Surrogate-model predictions

Crystal; Symmetry; System; Method; Remark; Result
o-HfO2; Pca21; complex of a single C atom replacing O and one Nb atom in place of a host Hf atom at nearest-neighbour separation; ML-HSE06; shallow levels aren't counted; +3/-1 thermodynamic level (from VBM) 2.83 eV
beta-Ga2O3; -; Cd_Ga-Ge_Ga pair; estimated HSE06; shallow levels aren't counted; +2/+1 ionization level above the VBM 0.25 eV